Machine-learning estimates, not calculations

Formula	Functional	W_sep [J/m2]
P63/mmc Cd(10-10) on Fm-3m Au(111)	estimated r2SCAN+rVV10	1.9
ErMg(111) grown on TiIr3(100)	estimated r2SCAN+rVV10	4.3
Ti2AlN(10-10) grown on BaMoO3(100)	estimated r2SCAN+rVV10	1.9
Bi2Te2S(0001) grown on Bi2Al4O9(001)	estimated r2SCAN+rVV10	0.2